These calculated values have been blurred a little, so none is exact.

For La deposited on ZnO(10-10) (remark: this method failed its lab check), the Schottky barrier height for electrons expected from approximate r2SCAN with HSE06 band edges is 0.33 eV.
Next is the MgNb2O6(100)/SnNb2O6(100) heterojunction, where approximate r2SCAN+rVV10 with HSE06 band edges puts the conduction band lineup (MgNb2O6 measured from SnNb2O6) at about 0.5 eV.
For substitutional Se on the Ge site at the GaAs/Ge(001) interface (1.55 x 10^14 cm^-2), the approximate hybrid DFT (HSE06) dopant segregation energy (interface minus Ge bulk) is about -0.42 eV.
The segregation energy from bulk GaAs for Bi_As at the Al0.25Ga0.75As/GaAs(001) interface (0.78 x 10^14 cm^-2), according to approximate DFT (r2SCAN), is 0.0 eV.
Question: For S migration by the vacancy mechanism in GaN (P63mc, wurtzite, on N's site, paired with a vacancy of N, charge +2) (remark: The guest and the vacancy have formal charges of one sign, so they may repel, and be kept together only by the definition), what is the migration barrier within the (0 0 1) plane in approximate DFT (r2SCAN)? Answer: about 4.1 eV.
The approximate DFT (r2SCAN) functional places the free energy change per solute atom on segregation from the bulk to grain boundaries for Sb in Ta at 750 K at about -0.65 eV.
Note on substitutional Zn on Ge or Si sites at the Ge/Si(001) interface (1.69 x 10^14 cm^-2): dopant segregation energy (interface minus Ge bulk) with approximate hybrid DFT (HSE06) is 0.09 eV.
The metastable (0/-) defect level below the bottom of the conduction band for Ta on Zr's site next to interstitial O in monoclinic ZrO2 (P21/c), according to approximate hybrid DFT (HSE06), is 4.0 eV.
Within the approximate DFT (r2SCAN) approximation, the E_bind of the vacancy-impurity complex (attractive if > 0) for diffusion of Au-site Re via Au vacancies in fcc Au takes the value about 0.03 eV.
